These calculated values have been blurred a little, so none is exact.

In approximate HSE06, the migration energy (E_m) parallel to [1 0 0] associated with C migration by the interstitial mechanism in HfZrO4 (Pc, ordered ferroelectric, charge +4) is 0.9 eV.
According to approximate HSE06, the migration energy in the (0 0 1) plane for Na migration by the interstitial mechanism in InGaAs2 (P-4m2, ordered zinc-blende, charge +1) equals about 0.83 eV.
For the energy of the highest saddle point for an impurity jump of diffusion of Ga-site Al via Ga vacancies in GaP (q = -3), approximate r2SCAN yields 1.84 eV.
In this work, the grain-boundary segregation free energy ΔG_seg for indium in aluminum at 700 K at the approximate r2SCAN level is about -0.41 eV.
The short answer is that the approximate r2SCAN ε(-2/-3) − E_v for the Hf–Y complex (Hf_Al–Y_Al) in α-Al2O3 (R-3c) (remark: some electrons of Hf_Al–Y_Al(-2) may be the host's own; some electrons of Hf_Al–Y_Al(-3) may be the host's own) is about 6.9 eV.
Question: For the Al–C complex (Al_Si–C_N) in sinoite (Si2N2O), what is the lowest energy found relative to the nearest-neighbour configuration for defects 3.23 Å apart in charge state -2 in approximate r2SCAN? Answer: -0.8 eV.
The approximate HSE06 result for the binding energy (energy released on pairing) for neutral defects of the As–F complex (As_N–F_i) in GaN (remark: As_N–F_i can rearrange into a lower defect; F_i can rearrange into a lower defect) is 0.99 eV.
In the approximate r2SCAN description of diffusion of Zn-site Be via Zn vacancies in ZnTe (q = -2), the energy of the highest saddle point for an impurity jump is about 1.5 eV.
We consider a vacancy on the O sublattice in tetragonal ZrSiO4 (I4_1/amd), for which the approximate HSE06 ε(0/-1) − E_v is 6.51 eV.
Result for the Ge–N complex (Ge_La–N_O) in A-type La2O3 (remark: the host may rearrange around Ge_La–N_O(-2)), approximate PBE0 level, binding energy (energy released on pairing) for Ge_La[-1] + N_O[-1] -> (Ge_La–N_O)[-2]: 0.8 eV.
The approximate r2SCAN+rVV10 with HSE06 band edges VBO (film relative to the substrate) for YN(100) covered by SrTiO3(100) is about -1.62 eV.
Based on approximate HSE06, the binding energy (energy released on pairing) for Fermi energy at mid-gap for the Sn–O complex (Sn_In–O_i) in monoclinic InGaZnO4 (P2/m, ordered alloy structure) is estimated at about 0.03 eV.
With the approximate r2SCAN+rVV10 functional, the ideal work of separation (W_sep) for an Ag(001) coating on MoSi-terminated Mo5Si3(110) works out to 2.34 J/m2.
Approximate HSE06 puts the E_c − ε(+1/0) for Mg on Hf's site next to Sr on Hf's site in monoclinic HfO2 (P21/c) (remark: the host may rearrange around Mg_Hf–Sr_Hf(+1); a lower state of Mg_Hf–Sr_Hf(+1) may be missing; the host may rearrange around Mg_Hf–Sr_Hf(0)) at about 5.19 eV.
According to approximate r2SCAN with HSE06 band edges, the hole injection barrier for Nb5Si3 on SiGe(001) equals 0.02 eV.
Result for the W–Zr complex (W_Hf–Zr_Hf) in monoclinic HfO2 (P2_1/c), approximate HSE06 level, binding energy (energy released on pairing) for neutral defects: -0.19 eV.
